A fitted model's guesses for real and hypothetical materials.

We ran ML-r2SCAN+rVV10 on a DyH2(111)/Bi2Se3(0001) junction (remark: this method failed a lab check) and found that its work of separation per unit area is 1.20 J/m^2.

We ran ML-r2SCAN+rVV10 on P-62m SrP(10-10) on F-43m TmNiSb(100) (remark: this method failed a lab check) and found that its work of separation per unit area is 1.85 J/m^2.

When a PtSi(100)/Sr3P4(100) junction is calculated with ML-r2SCAN+rVV10 (remark: this method failed a lab check), the work of separation per unit area is 1.82 J/m^2.

When a NiAl(110)/MgWO4(110) junction, lattice match 3 is calculated with ML-r2SCAN+rVV10 (remark: this method failed a lab check), the work of separation per unit area is 0.82 J/m^2.

When an AgGaS2(101)/Rb2P3(011) junction is calculated with ML-r2SCAN+rVV10 (remark: this method failed a lab check), the work of separation per unit area is 0.62 J/m^2.

When an IrO2(110)/SrCaGe(100) junction is calculated with ML-r2SCAN+rVV10 (remark: this method failed a lab check), the work of separation per unit area is 2.93 J/m^2.

We ran ML-r2SCAN+rVV10 on a Na2O(110)/BaSb2O6(11-20) junction (remark: this method failed a lab check) and found that its work of separation per unit area is 1.69 J/m^2.

We ran ML-r2SCAN+rVV10 on a GeAsSe(001)/BiCuS2(001) junction (remark: this method failed a lab check) and found that its work of separation per unit area is 0.31 J/m^2.

When I41/amd Sn(110) on I4/m Nb5Se4(110) is calculated with ML-r2SCAN+rVV10 (remark: this method failed a lab check), the work of separation per unit area is 0.94 J/m^2.

When a TiGa3(112)/PdTe2(0001) junction is calculated with ML-r2SCAN+rVV10 (remark: this method failed a lab check), the work of separation per unit area is 1.41 J/m^2.

We ran ML-r2SCAN+rVV10 on Fm-3m ScS(100) on I4/mmm K2HgO2(001) (remark: this method failed a lab check) and found that its work of separation per unit area is 0.74 J/m^2.

We ran ML-r2SCAN+rVV10 on a Zn(0001)/Pd(111) junction, lattice match 4 (remark: this method failed a lab check) and found that its work of separation per unit area is 3.37 J/m^2.

When a Lu(10-11)/MgBr2(0001) junction is calculated with ML-r2SCAN+rVV10 (remark: this method failed a lab check), the work of separation per unit area is 0.27 J/m^2.

We ran ML-r2SCAN+rVV10 on a TaC(100)/cubic CuI(110) junction (remark: this method failed a lab check) and found that its work of separation per unit area is 0.64 J/m^2.

We ran ML-r2SCAN+rVV10 on a TaN(10-10) (P-6m2)/CaSe(100) junction (remark: this method failed a lab check) and found that its work of separation per unit area is 0.50 J/m^2.

When an Al(100)/ZnGa2O4(100) junction is calculated with ML-r2SCAN+rVV10 (remark: this method failed a lab check), the work of separation per unit area is 2.49 J/m^2.

When a MgIn2S4(100)/Ga2AsP(112) [zincblende (110)] junction is calculated with ML-r2SCAN+rVV10 (remark: this method failed a lab check), the work of separation per unit area is 1.10 J/m^2.

We ran ML-r2SCAN+rVV10 on a Ta(111)/TlSn(10-11) (P63/mmc) junction (remark: this method failed a lab check) and found that its work of separation per unit area is 2.90 J/m^2.

We ran ML-r2SCAN+rVV10 on a BaO(100)/Cu2HgSiTe4(001) junction (remark: this method failed a lab check) and found that its work of separation per unit area is 0.73 J/m^2.

We ran ML-r2SCAN+rVV10 on P-421c Pd4Se(001) on F-43m BAs(110) (remark: this method failed a lab check) and found that its work of separation per unit area is 2.67 J/m^2.

When Fm-3m Cu(111) on Pnma Ca2Ge(100), fit 2 is calculated with ML-r2SCAN+rVV10 (remark: this method failed a lab check), the work of separation per unit area is 1.46 J/m^2.

We ran ML-r2SCAN+rVV10 on a MoP(0001)/c-BN(110) junction (remark: this method failed a lab check) and found that its work of separation per unit area is 2.96 J/m^2.

When a CuGaS2(101)/AlNbO4(110) junction is calculated with ML-r2SCAN+rVV10 (remark: this method failed a lab check), the work of separation per unit area is 0.64 J/m^2.

When F-43m GaP(110) on Pbcn CaNb2O6(100) is calculated with ML-r2SCAN+rVV10 (remark: this method failed a lab check), the work of separation per unit area is 0.60 J/m^2.